compound  symmetry  functional  remark  result
LaScNb2O8  P-42m  ML-HSE06  -  estimated bandgap 4.57 eV
KBr(001) covered by Pt(001)  -  ML-r2SCAN+rVV10 with HSE06 band edges  -  Schottky barrier Φn 2.69 eV
amorphous As56Sb12Se32  -  ML-HSE06  a learned potential made the glass  estimated band gap (tail states excluded) 1.74 eV
K6Sr3P2S11  Fm-3m  ML-r2SCAN+rVV10  without LO-TO splitting  highest-frequency Γ mode without LO–TO splitting 505 cm⁻¹